Estimated by a model fitted to DFT

We ran estimated r²SCAN+rVV10 on a Zr₉S₂ (001)/BAs (110) stack (remark: this method failed a lab check: work of separation) and found that its work of separation is 3.7 J/m^2.
When Fm-3m TaC(100) on R-3m NaErS2(10-14) is calculated with estimated r²SCAN+rVV10 (remark: this method failed a lab check: work of separation), the work of separation is 0.7 J/m^2.
We ran estimated r²SCAN+rVV10 on a Ni₂B (211)/CaZn₂P₂ (101̄1) stack (remark: this method failed a lab check: work of separation) and found that its work of separation is 1.7 J/m^2.
We ran estimated r²SCAN+rVV10 on a Nb₂AlC (0001)/Sr₂PdO₃ (001) stack (remark: this method failed a lab check: work of separation) and found that its work of separation is 2.8 J/m^2.
We ran estimated r²SCAN+rVV10 on P42/mnm RuO2(100) on P63mc CdSe(11-20) (remark: this method failed a lab check: work of separation) and found that its work of separation is 0.5 J/m^2.
When C2/m Ta2Te3(20-1) on Pnma Cs2S(100) is calculated with estimated r²SCAN+rVV10 (remark: this method failed a lab check: work of separation), the work of separation is 0.4 J/m^2.
We ran estimated r²SCAN+rVV10 on a NbGe₂ (101̄0)/ThO₂ (110) stack (remark: this method failed a lab check: work of separation) and found that its work of separation is 1.5 J/m^2.
When Pm-3m ScRh3(111) on P-3m1 SrMg2Bi2(10-11) is calculated with estimated r²SCAN+rVV10 (remark: this method failed a lab check: work of separation), the work of separation is 1.8 J/m^2.
When a δ-NbN (100)/cubic La (100) stack is calculated with estimated r²SCAN+rVV10, the work of separation is 2.1 J/m^2.
We ran estimated r²SCAN+rVV10 on a Ta₂B (001)/CuAl₂ (110) stack and found that its work of separation is 3.6 J/m^2.
We ran estimated r²SCAN+rVV10 on I-42m V3S(110) on Im-3m Mo(100) and found that its work of separation is 5.3 J/m^2.
When an YAg (111)/ZrH₂ (101) stack is calculated with estimated r²SCAN+rVV10, the work of separation is 1.8 J/m^2.
When a Ni₃P (100)/NbO (100) stack is calculated with estimated r²SCAN+rVV10, the work of separation is 4.2 J/m^2.
We ran estimated r²SCAN+rVV10 on I-43d Y2C3(100) on F-43m CdS(100) (remark: this method failed a lab check: work of separation) and found that its work of separation is 2.2 J/m^2.
We ran estimated r²SCAN+rVV10 on Pm-3m LaCd(100) on Fm-3m Rh(110) and found that its work of separation is 4.7 J/m^2.
We ran estimated r²SCAN+rVV10 on R-3m Bi(0001) on Fd-3m ZnAl2O4(100) (remark: this method failed a lab check: work of separation) and found that its work of separation is 0.7 J/m^2.
We ran estimated r²SCAN+rVV10 on a LaCd (100)/NaMgF₃ (101) stack (remark: this method failed a lab check: work of separation) and found that its work of separation is 1.1 J/m^2.
When a Co₂MnSn (100)/Co₂FeAl (100) stack is calculated with estimated r²SCAN+rVV10, the work of separation is 5.7 J/m^2.
We ran estimated r²SCAN+rVV10 on a SiB₃ (110)/CaI₂ (0001) stack and found that its work of separation is 0.3 J/m^2.
We ran estimated r²SCAN+rVV10 on a ZnF₂ (100)/Ba₃In₂O₆ (001) stack and found that its work of separation is 0.7 J/m^2.
We ran estimated r²SCAN+rVV10 on a PdHg (101)/Ta₅Si₃ (110) stack and found that its work of separation is 3.2 J/m^2.
We ran estimated r²SCAN+rVV10 on Al (001) deposited on Ti-terminated CaTiO₃ (010) (orthorhombic perovskite type) (remark: this method failed a lab check: a work of adhesion's change between two substrates) and found that its work of separation is 1.3 J/m^2.
We ran estimated r²SCAN+rVV10 on P-31c Ti6O(0001) on Pm-3m MgPd(111) and found that its work of separation is 3.6 J/m^2.
When a V (100)/TaNi₃ (010) stack is calculated with estimated r²SCAN+rVV10, the work of separation is 4.9 J/m^2.
We ran estimated r²SCAN+rVV10 on Im-3m Mo(110) on P2/c InNbO4(010) (remark: this method failed a lab check: work of separation) and found that its work of separation is 2.3 J/m^2.
When a Ni₃S₂ (011̄2)/TiIr₃ (110) stack is calculated with estimated r²SCAN+rVV10, the work of separation is 4.6 J/m^2.
We ran estimated r²SCAN+rVV10 on CuAu (101) deposited on Al₂SiO₅ (101) (andalusite type) (remark: this method failed a lab check: a work of adhesion's change between two substrates) and found that its work of separation is 0.7 J/m^2.
We ran estimated r²SCAN+rVV10 on a MoSi₂ (101)/1T'-MoTe₂ (001) stack and found that its work of separation is 0.8 J/m^2.
When a Tc (101̄0)/B₆O (101̄1) stack is calculated with estimated r²SCAN+rVV10 (remark: this method failed a lab check: work of separation), the work of separation is 3.9 J/m^2.
We ran estimated r²SCAN+rVV10 on Pnma IrSi(011) on I4/mmm SrO2(001) (remark: this method failed a lab check: work of separation) and found that its work of separation is 2.5 J/m^2.
We ran estimated r²SCAN+rVV10 on Ga(010) on RhSi(001) (FeSi structure) (remark: this method has passed no lab check, and failed one on pairs that react) and found that its work of separation is 2.2 J/m^2.
When P63/mmc Ta2AlC(0001) on F-43m InSb(100) is calculated with estimated r²SCAN+rVV10 (remark: this method failed a lab check: work of separation), the work of separation is 2.7 J/m^2.